Estimated by a model fitted to DFT

The Nb(Hf)–Cu(i) center in monoclinic HfO2 was studied in ML-predicted DFT-HSE06 (remark: shallow levels aren't counted), where its (0/-2) charge transition level below the CBM equals 0.56 eV.